Predictions of a model fitted to DFT for materials that may not exist:

ML-r2SCAN meta-GGA gives ordered SnSe0.25S0.75 [#115] (at 300 K) a phonon thermal conductivity of the isotopically pure crystal of 1.4 W m⁻¹ K⁻¹. ML-r2SCAN meta-GGA gives Ca2MnAs2 [C2/m] (at 300 K) a phonon thermal conductivity of the isotopically pure crystal of 3.0 W m⁻¹ K⁻¹. ML-r2SCAN meta-GGA gives the lithium calcium titanium oxide Li2CaTiO4 [#62] (temperature: 300) an isotropic average of the lattice thermal conductivity tensor at 300 K without isotopic disorder (phonon Boltzmann equation, r2SCAN meta-GGA) of 6 W m⁻¹ K⁻¹. ML-r2SCAN+rVV10 predicts that the strontium yttrium silver telluride SrYAgTe4 [#8] (at 300 K) has a phonon thermal conductivity of the isotopically pure crystal of 0.8 W m⁻¹ K⁻¹. ML-r2SCAN+rVV10 gives the sodium nickel palladium sulfide Na2NiPdS4 [#5] (at 300 K) a phonon thermal conductivity of the isotopically pure crystal of 2.2 W m⁻¹ K⁻¹. ML-r2SCAN+U gives the indium molybdenum oxide In3MoO7 [#4] (at 300 K) a phonon thermal conductivity of the isotopically pure crystal of 2.4 W m⁻¹ K⁻¹. ML-r2SCAN+rVV10 gives Al4GeSb2Te [#7] an isotropic average of the lattice thermal conductivity tensor at 300 K without isotopic disorder (phonon Boltzmann equation, r2SCAN meta-GGA) of 23 W m⁻¹ K⁻¹. ML-r2SCAN meta-GGA gives the magnesium zinc tin oxide Mg2Zn2SnO5 [#4] an isotropic average of the lattice thermal conductivity tensor at 300 K without isotopic disorder (phonon Boltzmann equation, r2SCAN meta-GGA) of 6 W m⁻¹ K⁻¹.